Crystal  Symmetry  Functional  Remark  Result
junction between InP0.0625As0.9375 and AlP, strained to InAs (001)  -  ML-HSE06 + spin-orbit coupling  this method failed a lab check  electron barrier from the first layer into the second 0.45 eV
Cd3At5  P-3m1  ML-r2SCAN+rVV10  -  bulk modulus 17.3 GPa